Wherever a method is named below, the value is a machine-learned estimate of what it would give, not a calculation or measurement. Some random noise has been added.

Within ML-predicted hybrid DFT (HSE06), the binding energy (positive if they attract) (between neutral defects) for the C_In–Ta_i complex in cubic indium sesquioxide comes to about 3.4 eV.
The predicted Eb (positive if bound) for neutral defects for Sr substituting for Ge adjacent to interstitial B in zinc-blende Si0.5Ge0.5 (ordered alloy), using ML-predicted hybrid DFT (HSE06), is about 3.6 eV.
At the ML-predicted hybrid DFT (HSE06) level, the binding energy (neutral pair from neutral constituents, energy cost of separating the pair) for the Al-Au pair (Al_Sn–Au_i) in α-SnO (No. 129) is 0.9 eV.
According to ML-predicted hybrid DFT (HSE06), the E_bind for neutral pair from neutral constituents (> 0 is attractive) for the In-Pd pair (In_Ga–Pd_i) in zinc-blende gallium monoarsenide (F-43m) equals 0.76 eV.
The ML-predicted DFT (r2SCAN) interface segregation energy (referenced to the dopant inside the semiconductor, negative if the best interface site attracts it) for Ni at an interstitial site at the La/Si (110) interface (remark: an idealized interface) is -1.3 eV.
ML-predicted DFT (r2SCAN) predicts the work of separation after relaxation for an interface holding a sheet density of 3.2e14 H atoms per cm² between Pt (001) and In₂O₃ (0001) (corundum structure) (remark: not checked against measurements) to be about 0.88 J m-2.
The value we adopt for the ML-predicted hybrid DFT (HSE06) binding energy of the complex for neutral defects (isolated defects minus complex) of Al on Ga's site next to Sb on As's site in CuAu-I ordered InGaAs2 (P-4m2, an ordered alloy) is 0.4 eV.
With the ML-predicted hybrid DFT (HSE06) functional, the neutral-interstitial binding energy for a dopant-vacancy complex of composition PV in diamond-cubic Ge (Fd-3m) after capturing interstitial W works out to about 3.33 eV.
The ML-predicted hybrid DFT (HSE06) prediction for the binding energy for neutral pair from neutral constituents (energy released on pairing) of the (Ru_W + Ru_i) complex in 2H-WS2 is 1.15 eV.
Note on the complex formed by the Zn interstitial and the Cu interstitial in rutile GeO2: binding energy (positive if they attract) (between neutral defects) with ML-predicted hybrid DFT (HSE06) is about 0.43 eV.
Property: segregation energy (minimum dopant energy over interface sites minus its energy within the semiconductor); system: substitutional As on the Si site at the interface of SiGe (100) with an overlayer of Pd₃Pb (remark: an idealized interface); ML-predicted DFT (r2SCAN) value: about -0.75 eV.
Our ML-predicted r2SCAN+rVV10 estimate of the relaxed film-substrate work of separation for MgAl₂O₄ (001) (spinel structure) coated with Sc (0001), with Cl at an areal density of 3.1 nm^-2 at the boundary (remark: this method failed a lab check: a work of adhesion's change between two substrates) is 0.3 J m-2.
Modelling CuPd (110) deposited over O at a coverage of 1/2 ML on PdCoO₂ (011̄2) (delafossite structure) (remark: this method has passed no lab check, and failed one on pairs that react) with ML-predicted r2SCAN+rVV10, one finds that the relaxed work of separation is 1.83 J m-2.
Turning to the nearest-neighbour pair of an adsorbed Al atom and the P_Se substitutional defect in monolayer WSe₂, the ML-predicted hybrid DFT (HSE06) pair stabilization energy (energy saved by combining two neutral defects into a neutral complex) amounts to 2.1 eV.
For the dopant segregation energy for Te occupying one Si site where Hf₂Pd meets Si (100) (remark: an idealized interface), the ML-predicted DFT (r2SCAN) value is -2.0 eV.
With the ML-predicted hybrid DFT (HSE06) functional, the binding energy (positive if they attract) (between neutral defects) for the Ti-W pair (Ti_i–W_La) in A-La2O3 works out to 2.7 eV.
Note on the Al_{Si}–Te_{O} center in zirconium silicate (I41/amd): binding energy (neutral defects, isolated defects minus complex) with ML-predicted hybrid DFT (HSE06) is 1.88 eV.
